Calculated results with some random noise added

approximate HSE06 predicts that substitutional Mg on the Hf site adjacent to substitutional La on the Hf site in ferroelectric orthorhombic hafnia (remark: the host may rearrange around Mg_Hf(+1)) has an association energy (La(Hf)⁻ + Mg(Hf)⁺ -> (La(Hf)-Mg(Hf))⁰, isolated defects minus complex) of 1.31 eV. approximate HSE06 gives substitutional vanadium on the Si site adjacent to substitutional Ga on the Si site in 4H-silicon carbide an acceptor ionization energy (0/−) of 1.41 eV. approximate r²SCAN gives Cu migration by the interstitial mechanism in Si (space group Fd-3m) (diamond-cubic, charge +1) a migration barrier for 3D diffusion of 0.1 eV. approximate HSE06 gives a H interstitial defect adjacent to substitutional F on the N site in hexagonal gallium nitride an association energy (F(N)²⁺ + H(i)⁺ -> (F(N)-H(i))³⁺, isolated defects minus complex) of -0.8 eV.